| crystal | theory | remark | Schottky barrier Φ$_n$ [eV] |
|---|---|---|---|
| tungsten monoboride (001) [I4$_1$/amd]/niobium iron antimonide (110) [F$\bar{4}$3m] | ML-r2SCAN+rVV10 with HSE06 band edges | this method failed a lab check | 0.4 |
| zirconium(10$\bar{1}$0) [P6$_3$/mmc]/AlInP$_2$(112) [P$\bar{4}$m2] [zincblende (110)] | ML-r2SCAN+rVV10 with HSE06 band edges | this method failed a lab check | 0.9 |
| tantalum disulfide (0001) [P6$_3$/mmc]/calcium orthogermanate (010) [Pnma] | ML-r2SCAN+rVV10 with HSE06 band edges | this method failed a lab check | 3.8 |
| diplatinum silicide (100) [I4/mmm]/Al$_5$C$_3$N(0001) [P6$_3$/mmc] | ML-r2SCAN+rVV10 with HSE06 band edges | this method failed a lab check | 1.1 |
| scandium trialuminide (100) [Pm$\bar{3}$m]/barium magnesium niobate (01$\bar{1}$1) [P$\bar{3}$m1] | ML-r2SCAN+rVV10 with HSE06 band edges | this method failed a lab check | 0.4 |
| TmTl(110) [Pm$\bar{3}$m]/calcium sulfide (100) [Fm$\bar{3}$m] | ML-r2SCAN+rVV10 with HSE06 band edges | this method failed a lab check; 4f levels left out | 0.3 |
| Fm-3m TbTe(100) on Pnma Ca2Ge(100) | ML-r2SCAN+rVV10 with HSE06 band edges | this method failed a lab check; 4f levels left out | 0.4 |
| Pnma PtSi(011) on P3121 GeO2(10-10) | ML-r2SCAN+rVV10 with HSE06 band edges | this method failed a lab check | 1.5 |
| YZn(111) [Pm$\bar{3}$m]/cadmium sulfide (110) [F$\bar{4}$3m] | ML-r2SCAN+rVV10 with HSE06 band edges | this method failed a lab check | 0.0 |
| SmRh(100) [Pm$\bar{3}$m]/lutetium oxide (110) [Ia$\bar{3}$] | ML-r2SCAN+rVV10 with HSE06 band edges | this method failed a lab check; 4f levels left out | 1.8 |
| zinc(0001) [P6$_3$/mmc]/strontium titanate (110) [Pm$\bar{3}$m] | ML-r2SCAN+rVV10 with HSE06 band edges | this method failed a lab check | 0.2 |
| Pm-3m SrTl(110) on Pnma GdScO3(100) | ML-r2SCAN+rVV10 with HSE06 band edges | this method failed a lab check; 4f levels left out | 2.1 |
| Zr$_5$Si$_3$(10$\bar{1}$0) [P6$_3$/mcm]/carbon(111) [Fd$\bar{3}$m] | ML-r2SCAN+rVV10 with HSE06 band edges | this method failed a lab check | 4.3 |
| iridium(100) [Fm$\bar{3}$m]/SrP(10$\bar{1}$0) [P$\bar{6}$2m] | ML-r2SCAN+rVV10 with HSE06 band edges | this method failed a lab check | 0.5 |
| ruthenium aluminide (111) [Pm$\bar{3}$m]/BaAu$_2$O$_4$(110) [I4$_1$/a] | ML-r2SCAN+rVV10 with HSE06 band edges | this method failed a lab check | 1.1 |
| P63/mmc Co(10-11) on Pnma GeS(001) | ML-r2SCAN+rVV10 with HSE06 band edges | this method failed a lab check | 1.0 |